1. BaMn2O5 (I41/amd): ML-r2SCAN, quasi-harmonic to first order r2SCAN-calculated average linear thermal expansivity at room temperature 6.4 ppm/°C
2. Sr3Ge3SbAs2O18 (P-1): ML-DFT-HSE06 predicted VBM–CBM gap 2.17 eV
3. RaCeSm63As2Au3 (P-3m1): ML-DFT-r2SCAN plasma frequency 1.41 eV
4. GdFe₆Al₆ (Immm, No. 71): ML-DFT-r2SCAN predicted VBM–CBM gap 0.00 eV
5. ZrAl4Fe9Re2Mo2 (R3m): ML-DFT-r2SCAN plasma frequency 1.73 eV
6. Ni₂MnTi₃(PO₄)₆ (R3, No. 146): ML-r2SCAN+U bulk elastic modulus 140 GPa
7. (0001)-oriented Nb₃Mo₃AlSi surface (R3, No. 146): ML-DFT-r2SCAN work function Φ 4.03 eV
8. CaNb₂SiO₈ (R3, No. 146): ML-DFT-r2SCAN high-frequency dielectric constant ε∞ (r2SCAN) 4.29